Estimated by a model fitted to DFT

Q: What does surrogate HSE06 give for mobile interstitial Mn in the +1 charge state in rutile SnO2?
A: The migration barrier is 0.62 eV.

Q: What does ML-estimated HSE06 give for the Hf_Al-S_O pair in α-Al2O3?
A: The energy gain upon Hf_Al(-1) + S_O(0) → Hf_Al–S_O(-1) is 0.75 eV.

Q: What does surrogate HSE06 give for Nb on Hf's site next to Ti on Hf's site in ferroelectric orthorhombic HfO2?
A: The binding energy (positive if they attract) (Nb_Hf(+1) + Ti_Hf(0) → Nb_Hf–Ti_Hf(+1)) is 0.17 eV.

Task: estimate the surrogate HSE06 result for the N_S-Si_W pair in 2H-WS2 (P63/mmc).
Answer: charge-neutral pair binding energy 0.09 eV

Q: What does ML-estimated HSE06 give for a nearest-neighbor pair of an O_i interstitial and a P_Zr substitution in monoclinic ZrO2?
A: The binding energy (positive if they attract) (between neutral defects) is 2.28 eV.

Task: estimate the ML-predicted HSE06 result for F substituting for O directly beside a single P atom replacing Be in wurtzite BeO.
Answer: charge-neutral pair binding energy 4.53 eV

Q: What does ML-predicted HSE06 give for vanadium migration by the interstitial mechanism in GaP (F-43m) (zinc-blende, charge +1)?
A: The migration barrier is 1.1 eV.

Task: estimate the ML-predicted HSE06 result for As at a Si site next to Ba at a Si site in quartz (SiO2) (P3221) (remark: shallow levels aren't counted).
Answer: transition level above valence band (+1/0) 1.8 eV

Q: What does ML-predicted HSE06 give for Cl on the As sublattice in the first coordination shell of La substituting for B in zinc-blende BAs?
A: The binding energy (positive if they attract) (Fermi level at the valence band's top) is 0.94 eV.

Task: estimate the ML-predicted HSE06 result for a nearest-neighbor pair of Te in place of one O atom and Mo substituting for Cu in cuprite Cu2O.
Answer: binding energy for Mo_Cu(0) + Te_O(0) → Mo_Cu–Te_O(0) 0.23 eV

Task: estimate the estimated HSE06 result for the interstitial Zr atom, q = +1 in InP (zinc-blende).
Answer: migration enthalpy 1.72 eV

Q: What does estimated r2SCAN give for interstitial W atoms [+6] in In2O3 (Ia-3) (bixbyite)?
A: The migration energy is 1.77 eV.